Learned estimates of DFT results (not first-principles results).

ML-r2SCAN+U predicts that MnScInF₆ (#149) (remark: without LO-TO splitting) has a maximum zone-center phonon frequency (no LO-TO splitting) of 473 cm-1.